Estimates, from a fitted model

Inset: Rb5Gd3CdSe6S2; ML-estimated band gap = 3.07 eV.
Inset: RbSnAuS3; ML-estimated band gap = 2.31 eV.
Inset: Cs14Cd2O9; ML-estimated band gap = 1.93 eV.
Inset: CrSr2O5; ML-estimated band gap = 0.91 eV.
Inset: K2VAgS3.96Se0.04; ML-estimated band gap = 1.89 eV.
Inset: Ni0.8In0.2O; ML-estimated band gap = 2.29 eV.
Inset: Cd0.18Ca0.82O; ML-estimated band gap = 4.13 eV.
Inset: RbCeCdSe3; ML-estimated band gap = 2.29 eV.
Inset: Zn0.42Ga0.7P0.58S0.3; ML-estimated band gap = 1.78 eV.
Inset: Cd12Si17(Co4O29)2; ML-estimated band gap = 3.65 eV.
Inset: TlGa3Se2O9; ML-estimated band gap = 3.57 eV.
Inset: SbTeBr; ML-estimated band gap = 1.34 eV.
Inset: Ca2Y3Cd10As11; ML-estimated band gap = 0.71 eV.
Inset: B0.9Ge0.1; ML-estimated band gap = 2.08 eV.
Inset: KAuSe4O14; ML-estimated band gap = 1.99 eV.
Inset: RbP0.06F0.94; ML-estimated band gap = 5.99 eV.